# A fitted model's guesses

[ML-r²SCAN] Ga₂Ni₆Sc₃ (P1̄, no. 2): elastic shear modulus = 54 GPa
[ML-r2SCAN+rVV10] amorphous Sn79In14Si7 oxide (remark: a learned potential made the glass): per-atom formation energy = -1.82 eV per atom